Learned estimates of DFT results for materials that may not exist (not first-principles results).

We ran ML-r2SCAN with HSE06 band edges on a Si_Sb center in K2CaMgSb2 [P-4m2, tetragonal] (remark: further charges may be stable) and found that its acceptor ionization energy (−/0) is 0.9 eV. When Zr6NbAu5 [Cmmm, orthorhombic] is calculated with ML-r2SCAN, the bulk elastic modulus is 140 GPa. We ran ML-r2SCAN with HSE06 band edges on a P_S center in GeS2 (germanium disulfide) [I-42d, tetragonal] (remark: further charges may be stable) and found that its acceptor ionization energy (−/0) is 1.9 eV. We ran ML-r2SCAN+rVV10 with HSE06 band edges on the single-layer PtS2/TiC (100) interface (remark: this method failed a lab check) and found that its Φ_Bn is 0.7 eV. When K2Li3FeO4 [P21/c, monoclinic] is calculated with ML-r2SCAN, the high-frequency dielectric constant ε_∞ is 3.2. We ran ML-r2SCAN with HSE06 band edges on a ZrZn2 contact to AlGaAs2 (110) (remark: this method failed a lab check) and found that its Φ_Bn is 0.7 eV. We ran ML-r2SCAN on a La3Se4 contact to Ge (001) and found that its interfacial energy γ is 0.7 J/m2. We ran ML-r2SCAN+U on AgLuO2(01-12) surface [R-3m, rhombohedral] (from the bulk band edges) and found that its ionization potential (IP) is 5.5 eV. We ran ML-r2SCAN on Ba4IrGa3 [Pmm2, orthorhombic] and found that its enthalpy of formation is -0.4 eV/atom. When amorphous germanium tantalum aluminum oxide (Ta/(Ge+Ta+Al) = 0.39, Al/(Ge+Ta+Al) = 0.11) is calculated with ML-r2SCAN+rVV10 (remark: a learned potential made the glass), the dens. is 5.3 g/cm³. When Zn2SiS2(11-20) surface [P3m1, trigonal] is calculated with ML-r2SCAN+rVV10, the ionization potential (IP) is 5.3 eV. When CsTl12 [I4/mmm] is calculated with ML-r2SCAN, the ρ(300 K) is 70 μΩ-cm. We ran ML-r2SCAN on the (0001) facet of TaGe2 (tantalum digermanide) [P6422, hexagonal] and found that its WF is 4.4 eV. We ran ML-r2SCAN with HSE06 band edges on a Va_Cu center in CuZn3InS5 [P1, triclinic] (in the growth that favours it most) (remark: further charges may be stable) and found that its defect formation energy E^f for a mid-gap Fermi level is 0.0 eV. We ran an ML model of a dielectric-dependent hybrid + SOC on SrZrO3/KTa0.5Nb0.5O3 on AgTaO3(001) (remark: this method failed a lab check) and found that its valence-band offset (SrZrO3 minus KTa0.5Nb0.5O3) is -0.2 eV. We ran ML-r2SCAN+rVV10 with HSE06 band edges on a H_i center in GaAl2Sb3 [Cc, monoclinic] (in the growth that favours it most) (remark: further charges may be stable) and found that its defect formation energy E^f for a mid-gap Fermi level is 1.6 eV. We ran ML-r2SCAN+rVV10 on La at infinite dilution in C (carbon) [P63/mmc, hexagonal] and found that its E_sol relative to the pure solute element is 6.9 eV. We ran ML-r2SCAN on the (001) surface of SrLa2Se2F4 [I4/mmm] and found that its ionization potential (IP) is 6.5 eV. When Hg4SnW3O12 [Cm, monoclinic] is calculated with ML-r2SCAN, the r2SCAN high-frequency relative permittivity is 6.2. When In0.625Al0.25Ga0.125As0.3125P0.6875/AlxGa1−xAs (x = 0.0625), coherently strained to (001)-oriented AlAs0.5625Sb0.4375 is calculated with ML-HSE06 + SOC (remark: this method failed a lab check), the valence-band offset (In0.625Al0.25Ga0.125As0.3125P0.6875 minus Al0.0625Ga0.9375As) is -0.5 eV. We ran ML-r2SCAN+rVV10 with HSE06 band edges on Fm-3m CaS(100) on Fm-3m ZrO2(110) and found that its valence-band offset (CaS minus ZrO2) is 1.6 eV. When In0.3125Ga0.6875As/In0.4375Al0.1875Ga0.375As0.375P0.625 on GaAs(001) is calculated with ML-HSE06 + SOC (remark: this method failed a lab check), the valence-band offset (In0.3125Ga0.6875As minus In0.4375Al0.1875Ga0.375As0.375P0.625) is 0.5 eV. We ran ML-r2SCAN+U on Ni5SiO7(010) surface [C2/m, monoclinic] and found that its ionization potential (IP) is 5.2 eV. We ran ML-r2SCAN+rVV10 with HSE06 band edges on HgCdO2 (100) [C2/m] covered by ZnCN2 (110) [I-42d] and found that its valence-band offset (ZnCN2 minus HgCdO2) is 0.0 eV.